Estimated by a model fitted to DFT

crystal, symmetry, system, functional, result
alpha-quartz SiO2, "P3_221, No. 154", scandium–scandium defect pair (Sc_Si–Sc_Si), ML-HSE06, binding energy (positive if they attract) (Fermi level at the valence band's top) 1.1 eV
hexagonal La2O3, "P-3m1, No. 164", carbon–magnesium defect pair (C_La–Mg_La), ML-estimated HSE06, binding energy (positive if they attract) (C_La(+1) + Mg_La(0) → C_La–Mg_La(+1)) 0.76 eV
monoclinic HfO2, P21/c, Ag on Hf's site next to In on Hf's site, ML-estimated HSE06, binding energy (positive if they attract) (Ag_Hf(+1) + In_Hf(0) → Ag_Hf–In_Hf(+1)) 0.65 eV
monoclinic ZrO2, "P2_1/c, No. 14", arsenic–strontium defect pair (As_O–Sr_Zr), estimated HSE06, binding energy (positive if they attract) (As_O(-1) + Sr_Zr(-2) → As_O–Sr_Zr(-3)) -0.26 eV
2H-WSe2, "P6_3/mmc, No. 194", fluorine–hydrogen defect pair (F_i–H_i), ML-estimated HSE06, binding energy (positive if they attract) (F_i(-1) + H_i(+1) → F_i–H_i(0)) 0.75 eV
diamond-cubic Ge, Fd-3m, C on Ge's site next to interstitial Na, ML-predicted HSE06, binding energy (positive if they attract) (C_Ge(0) + Na_i(+1) → C_Ge–Na_i(+1)) -0.13 eV
wurtzite GaN, "P6_3mc, No. 186", carbon–nitrogen defect pair (C_N–N_i), ML-predicted HSE06, binding energy (positive if they attract) (Fermi level at the conduction band's bottom) -0.2 eV
β-Si3N4, -, nitrogen divacancy (V_N–V_N), surrogate HSE06, binding energy (positive if they attract) (v_N(+1) + v_N(+3) → v_N–v_N(+4)) -0.97 eV
Hf1 O4 Zr1, "Pc, No. 7", "gallium–lithium defect pair (Ga_Zr–Li_Zr), ordered alloy phase", ML-estimated HSE06, binding energy (positive if they attract) (Ga_Zr(-1) + Li_Zr(0) → Ga_Zr–Li_Zr(-1)) 0.91 eV
rhombohedral LaAlO3, -, zinc–beryllium defect pair (Zn_La–Be_i), ML-HSE06, binding energy (positive if they attract) (Zn_La(-1) + Be_i(+2) → Zn_La–Be_i(+1)) 1.42 eV
4H-SiC, "P6_3mc, No. 186", fluorine–copper defect pair (F_C–Cu_i), surrogate HSE06, binding energy (positive if they attract) (F_C(+1) + Cu_i(-1) → F_C–Cu_i(0)) 2.23 eV
alpha-BeO, -, indium–sulfur defect pair (In_Be–S_O), surrogate HSE06, binding energy (positive if they attract) (In_Be(+1) + S_O(+1) → In_Be–S_O(+2)) -0.36 eV
zincblende InP, "F-43m, No. 216", phosphorus–zirconium defect pair (P_In–Zr_In), ML-estimated HSE06, binding energy (positive if they attract) (P_In(0) + Zr_In(+1) → P_In–Zr_In(+1)) 0.29 eV
bixbyite In2O3, Ia-3, vacancy of In next to interstitial Cl, ML-predicted HSE06, binding energy (positive if they attract) (Fermi level at mid-gap) 1.56 eV
CuAu-I ordered InGaAs2, "P-4m2, No. 115", "gallium–sodium defect pair (Ga_As–Na_In), ordered alloy phase", ML-HSE06, binding energy (positive if they attract) (Ga_As(0) + Na_In(-1) → Ga_As–Na_In(-1)) 0.97 eV
Hf1 O4 Si1, "I4_1/amd, No. 141", sulfur–tin defect pair (S_O–Sn_Hf), ML-HSE06, binding energy (positive if they attract) (Fermi level at mid-gap) 0.63 eV
β-Ga2O3, C2/m, Ni on Ga's site next to a vacancy of Ga, estimated HSE06, binding energy (positive if they attract) (Ni_Ga(-1) + v_Ga(-3) → Ni_Ga–v_Ga(-4)) -0.82 eV
cubic GaP, -, calcium–selenium defect pair (Ca_Ga–Se_P), surrogate HSE06, binding energy (positive if they attract) (Fermi level at the conduction band's bottom) 0.63 eV
α-Al2O3, "R-3c, No. 167", tellurium–hydrogen defect pair (Te_O–H_i), ML-predicted HSE06, binding energy (positive if they attract) (between neutral defects) 0.2 eV
h-BN, -, vacancy–chlorine defect pair (V_B–Cl_i), ML-HSE06, binding energy (positive if they attract) (Fermi level at the valence band's top) 3.89 eV
2H-WS2, "P6_3/mmc, No. 194", niobium–strontium defect pair (Nb_W–Sr_W), surrogate HSE06, binding energy (positive if they attract) (Nb_W(-1) + Sr_W(-2) → Nb_W–Sr_W(-3)) -1.04 eV
sinoite (Si2N2O), -, beryllium–oxygen defect pair (Be_Si–O_N), ML-HSE06, binding energy (positive if they attract) (Be_Si(-2) + O_N(-1) → Be_Si–O_N(-3)) -0.91 eV
zircon-type ZrSiO4, -, scandium–tin defect pair (Sc_Zr–Sn_Si), ML-predicted HSE06, binding energy (positive if they attract) (Sc_Zr(+1) + Sn_Si(0) → Sc_Zr–Sn_Si(+1)) 0.25 eV
zincblende GaAs, "F-43m, No. 216", germanium–indium defect pair (Ge_Ga–In_Ga), ML-HSE06, binding energy (positive if they attract) (Ge_Ga(+1) + In_Ga(0) → Ge_Ga–In_Ga(+1)) 0 eV
ZnTe, F-43m, C on Zn's site next to interstitial Li, ML-HSE06, binding energy (positive if they attract) (Fermi level at the conduction band's bottom) 1.17 eV
Cu2 O1, "Pn-3m, No. 224", chlorine–tellurium defect pair (Cl_O–Te_O), surrogate HSE06, binding energy (positive if they attract) (Cl_O(-1) + Te_O(0) → Cl_O–Te_O(-1)) 0.05 eV
zincblende AlAs, -, aluminum divacancy (V_Al–V_Al), ML-estimated HSE06, binding energy (positive if they attract) (v_Al(-1) + v_Al(0) → v_Al–v_Al(-1)) 0.96 eV
Si-I, -, nitrogen–potassium defect pair (N_Si–K_i), ML-HSE06, binding energy (positive if they attract) (N_Si(-1) + K_i(+1) → N_Si–K_i(0)) 1.21 eV
zinc-blende ZnSe, F-43m, O on Se's site next to interstitial H, ML-HSE06, binding energy (positive if they attract) (O_Se(0) + H_i(+1) → O_Se–H_i(+1)) 0.92 eV
C, "Fd-3m, No. 227", vacancy–potassium defect pair (V_C–K_i), ML-estimated HSE06, binding energy (positive if they attract) (v_C(-1) + K_i(+1) → v_C–K_i(0)) 4.7 eV
B1 MgO, -, boron–yttrium defect pair (B_Mg–Y_Mg), ML-HSE06, binding energy (positive if they attract) (B_Mg(-1) + Y_Mg(0) → B_Mg–Y_Mg(-1)) 1.71 eV
α-quartz GeO2, "P3_121, No. 152", carbon–phosphorus defect pair (C_O–P_Ge), ML-predicted HSE06, binding energy (positive if they attract) (Fermi level at mid-gap) 0.34 eV